According to ML-r2SCAN, strontium tantalum nitride (Sr$_{2}$TaN$_{3}$) (space group C2/c) has a static ε$_{r}$ of 14.3.

According to ML-r2SCAN+rVV10, a (212)-oriented surface of scandium ruthenium nitride (ScRuN) (space group P4$_{2}$/mmc) has an E$_{vac}$ − E$_{F}$ of 3.57 eV.

According to ML-r2SCAN+rVV10, HfSe$_{2}$ monolayer on a NiSi$_{2}$ (111) electrode has a work per unit area to rigidly separate the interface of 0.58 J/m^2.

At the ML-r2SCAN level, niobium aluminum boride (NbAlB$_{2}$) (space group Cmcm) shows a shear modulus of 169 GPa.

According to ML-RPBE, a (001)-oriented surface of lutetium cobalt hydride (LuCoH) (space group P4/nmm) has an adsorption energy of atomic nitrogen at the GGA-RPBE level of -1.22 eV.

According to ML-r2SCAN and r2SCAN+rVV10, rubidium yttrium hafnium sulfide (Rb$_{2}$Y$_{2}$HfS$_{6}$) (space group C2/m) has a static ε$_{r}$ of 11.8.

At the ML-r2SCAN level, FeCoAl$_{4}$ intermetallic (space group I4$_{1}$/amd) shows a shear modulus of 77 GPa.

According to ML-r2SCAN, PbNb$_{2}$O$_{11}$As$_{2}$ (space group R-3c) has a κ$_{L}$ (avg., isotopically pure, 300 K, r2SCAN-BTE) of 1.32 W m-1 K-1.

According to ML-r2SCAN, PuS$_{2}$I$_{2}$ (space group P2$_{1}$2$_{1}$2) has an incompressibility of 11.4 GPa.

According to ML-r2SCAN, Co$_{2}$Ni$_{3}$Cu intermetallic (space group P4/mmm) has a predicted VBM–CBM gap of 0.00 eV.

At the ML-r2SCAN+rVV10 with HSE06 band edges level, F-43m BP(110) on F-43m GaAs(111)A, fit 2 shows a valence band offset of the film with respect to the substrate of -0.28 eV.

At the ML-r2SCAN level, Re$_{2}$Mn$_{3}$Rh intermetallic (space group R-3m) shows a formation energy from the elements of -0.03 eV atom⁻¹.

According to ML-r2SCAN, scandium niobium aluminum oxide (Sc$_{4}$NbAlO$_{8}$) (space group P-3) has a predicted VBM–CBM gap of 0.46 eV.

At the ML-r2SCAN+rVV10 level, Ba$_{5}$Ru intermetallic (space group C2/m) shows a predicted VBM–CBM gap of 0.00 eV.

According to ML-r2SCAN, Zn$_{3}$BN$_{3}$ (space group P6$_{3}$/m) has a formation energy from the elements of -0.31 eV atom⁻¹.

At the ML-r2SCAN level, Mn$_{3}$Mg$_{4}$Ge$_{8}$O$_{18}$ (space group R-3c) shows an incompressibility of 92 GPa.

According to ML-HSE06, tantalum strontium fluoride (Ta$_{2}$SrF$_{12}$) (space group P-1) has a predicted VBM–CBM gap of 8.23 eV.

At the ML-HSE06 level, a Nb-on-Ag antisite in silver niobium sulfide (Ag$_{3}$NbS$_{4}$) (space group P-43m) (remark: further charges may be stable) shows a (+/0) charge transition level above the VBM of 0.82 eV.

At the ML-r2SCAN level, a neutral Pd vacancy defect in Zr$_{2}$FePd$_{9}$ intermetallic (space group P4/mmm) (Pd-rich) shows a defect formation enthalpy ΔH$_{f}$ of 1.76 eV.

According to ML-r2SCAN, the (011) surface of AcCrOSeS (space group C2/m) has an ionization potential (IP) of 4.77 eV.

At the ML-r2SCAN+rVV10 level, a-TiO$_{2}$-WO$_{3}$-Nb$_{2}$O$_{5}$ (molar ratio 79.4:17.5:3.1) (remark: a learned potential made the glass) shows a Young's modulus of elasticity of 94 GPa.

According to ML-r2SCAN, RuNi6Co (space group P-6m2) has a predicted VBM–CBM gap of 0.00 eV.

At the ML-RPBE level, a (100)-oriented surface of zirconium nitride (Zr$_{3}$N) (space group Cmmm) shows an adsorption energy of atomic oxygen at the GGA-RPBE level of -3.18 eV.

At the ML-r2SCAN+U level, NiMnU$_{2}$La$_{2}$O$_{11}$ (space group Fm-3m) (remark: without LO-TO splitting) shows a top zone-centre optical mode of 699 cm-1.

At the ML-HSE06 level, a (22-1)-oriented surface of CrAl$_{4}$Cu$_{8}$GeO$_{14}$ (space group Cm) (from the bulk band edges) shows an ionization potential (IP) of 5.52 eV.

According to ML-HSE06, a (310)-oriented surface of cadmium indium sulfide (CdIn$_{2}$S$_{4}$) (space group Fd-3m) (from the bulk band edges) has an ionization potential (IP) of 7.10 eV.

At the ML-r2SCAN level, the Ge–Zn antisite pair in silver zinc germanide (Ag$_{3}$Zn$_{4}$Ge$_{4}$) (space group I-43m) (charge: 0) shows a swap energy ΔE$_{swap}$ for two nearby atoms of 0.32 eV.

According to ML-r2SCAN+rVV10, Nb(110) on MoB(112) (α-MoB structure) (remark: this method failed a lab check) has a W$_{sep}$ of 4.79 J/m^2.

According to ML-r2SCAN with hybrid band edges, amorphous Zr0.5Sr0.5O0.33N0.78 on GaN (remark: a learned potential made the glass; this method failed a lab check) has a conduction band offset of the insulator with respect to the semiconductor of 0.60 eV.

At the ML-HSE06 with spin–orbit coupling level, a Hg$_{0.0625}$Zn$_{0.6875}$Cd$_{0.25}$Se/Al$_{0.25}$Ga$_{0.75}$As$_{0.75}$Sb$_{0.25}$ heterostructure (substrate: GaAs(001)) (remark: this method failed a lab check) shows a valence band offset of the first layer with respect to the second layer of -1.00 eV.

At the ML-r2SCAN level, a (411)-oriented surface of MoNi$_{8}$ intermetallic (space group I4/mmm) shows a surface energy γ of 2.51 J/m^2.

At the ML-r2SCAN with HSE06 band edges level, a B vacancy defect in Rb$_{3}$BO$_{3}$ (space group R-3c) (remark: further charges may be stable) shows an acceptor ionization energy (0/-) of 2.49 eV.